Surrogate-model predictions for known or invented materials (not simulated directly).

BeH2F14V2 [P-1] was studied in ML-HSE06, where its predicted least direct gap equals 4.78 eV.